About these data: all values are estimated by a machine-learned model of the named method and are neither calculated nor measured. Some random noise has been added.

Entry for one palladium atom in an interstitial position bound to a complex of one vacancy and two As on adjoining lattice sites in diamond-cubic Ge (Fd-3m): estimated HSE06 trap binding energy (last interstitial only, all species neutral, positive if trapped) = 2.7 eV.
Density functional theory with estimated HSE06 puts the pair binding energy for neutral defects (energy cost of separating the pair) for the Ba_Ge–Hf_Ge pair in zinc blende Si0.5Ge0.5 (F-43m, ordered alloy) at 0.84 eV.
In this work, the binding energy (positive if they attract) (between neutral defects) for the Mn_Si-F_Ge associate in zinc-blende Si0.5Ge0.5 (long-range-ordered alloy) at the estimated HSE06 level is 2.3 eV.
For a Hf interstitial adjacent to a substitutional As impurity at the Si site (Hf$_{\mathrm{i}}$–As$_{\mathrm{Si}}$) in zinc-blende SiGe (F-43m, an ordered alloy), estimated HSE06 gives the binding energy of the complex for neutral pair from neutral constituents (> 0 is attractive) as 0.6 eV.
The short answer is that the estimated HSE06 complex binding energy for neutral defects (isolated defects minus complex) for Ag replacing Si next to Na replacing Ge in zinc-blende Si<sub>0.5</sub>Ge<sub>0.5</sub> (F-43m, an ordered alloy) is 1.19 eV.
If estimated HSE06 is used for the Cl_i defect trapped by a vacancy whose nearest neighbours include one S in Si, the resulting capture energy (drop in energy on adding one neutral interstitial to the neutral cluster) is 4.2 eV.
